Machine-learning estimates, not calculations

surrogate HSE06 predicts that the C_O-C_O pair in θ-Al2O3 has a binding energy (positive if they attract) (C_O(0) + C_O(+1) → C_O–C_O(+1)) of 4.19 eV.

ML-HSE06 predicts that Na on the Al sublattice and a single Na atom replacing Al side by side in rhombohedral LaAlO3 in R-3c (remark: shallow levels aren't counted) has a transition level above valence band (+2/+1) of 0.21 eV.

estimated HSE06 predicts that the 1NN complex of a single Cr interstitial with a vacancy left by a missing O atom in α-quartz SiO2 in P3221 (remark: shallow levels aren't counted) has a transition level above valence band (+2/+1) of 2.64 eV.

estimated HSE06 gives the B_In-Cu_i pair in cubic InP in F-43m a binding energy, neutral complex from neutral partners of 0.19 eV.

ML-estimated HSE06 predicts that palladium substituting for silicon next to interstitial sodium in silicon has a binding energy (positive if they attract) (Fermi level at mid-gap) of 0.29 eV.

surrogate HSE06 gives the Ca_Ga-La_Ga complex in zinc-blende GaAs an equilibrium binding energy at mid-gap of -0.04 eV.

ML-predicted HSE06 gives the nearest-neighbour configuration of the Ni_B substitutional defect and a single C atom replacing B in bulk hexagonal BN a neutral binding energy of 3.08 eV.

estimated HSE06 gives Mg substituting for Ti and the Ag_Ti substitutional defect side by side in tetragonal SrTiO3 (remark: shallow levels aren't counted) a -1/-3 thermodynamic level (from VBM) of 0.94 eV.

ML-predicted HSE06 gives an interstitial Cu atom with the W-on-In substitution as its nearest neighbour in CuAu-I ordered InGaAs2 in P-4m2 (an ordered alloy) an association energy for W_In(+1) + Cu_i(+1) → W_In–Cu_i(+2) of -0.04 eV.

ML-predicted HSE06 predicts that interstitial N next to the Mo-on-Ga substitution in beta-Ga2O3 (remark: shallow levels aren't counted) has a thermodynamic charge transition level (+3/+2) from the valence band of 0.98 eV.

surrogate HSE predicts that a vacancy of O next to interstitial vanadium (V, which isn't a vacancy) in ceria (CeO2) in Fm-3m (remark: shallow levels aren't counted) has a (+1/0) charge transition level below the CBM of 0.41 eV.

ML-predicted HSE06 predicts that substitutional Cu on the Sn site as a nearest neighbour of substitutional Se on the O site in rutile SnO2 (remark: shallow levels aren't counted) has a thermodynamic -1/-2 level above the valence band of 2.46 eV.

ML-estimated HSE06 gives Li at an interstitial site with Mo substituting for In as its nearest neighbour in bixbyite In2O3 a pair binding energy for a Fermi level at the conduction band's bottom of -0.32 eV.

estimated HSE06 predicts that a Ca_Zr substitution paired with substitutional La on the Zr sublattice in zircon, ZrSiO4 (remark: shallow levels aren't counted) has a transition level for -1/-3 relative to the VBM of 1.35 eV.

surrogate r2SCAN predicts that Na on the N site paired with a N vacancy in TiN (rock-salt) has an energy barrier for diffusion (excluding formation) of 3.52 eV.

ML-HSE06 predicts that a Cl_S substitution next to a copper atom at an interstitial site in zinc-blende ZnS has a complex binding energy, Cl_S(+1) + Cu_i(+1) → Cl_S–Cu_i(+2) of -0.35 eV.